tantalum-boron-hydrogen glass (9 at.% Ta, 20 at.% B and 71 at.% H) was studied in ML-r2SCAN (remark: a learned potential made the glass), where its formation energy equals -0.58 eV per atom.
Within ML-r2SCAN, tetragonal AlSi6Ni8Sb [I4/mmm] is found to have a shear modulus G of 68 GPa.